crystal, space group, theory, mean imaginary part of the interband dielectric function from 800 to 2500 nm
Mg3Ni7As4, No. 12, ML-DFT (r2SCAN), 33.8
ZrTa2Au, No. 40, ML-DFT (r2SCAN), 51.4
Nb3Sb4Te3, No. 229, ML-r2SCAN+rVV10, 14.1
CaCu4O, No. 65, ML-DFT (r2SCAN), 21.4
ZnIn3Cu2Ag15Pt3, No. 65, ML-DFT (r2SCAN), 38.8
PdRh5Te8, No. 216, ML-DFT (r2SCAN), 26.0
PdAu4, R-3m, ML-DFT (r2SCAN), 16.3
Nb2MnRh3, No. 65, ML-DFT (r2SCAN), 38.0